crystal  method  remark  static dielectric constant
amorphous In₀.₅₁Zn₀.₄₃Ge₀.₀₆O₁.₃₁  ML-r²SCAN  a learned potential made the glass  14.5
amorphous Mg₀.₈₇Na₀.₀₈Al₀.₀₅Ox  ML-r²SCAN  a learned potential made the glass  9.5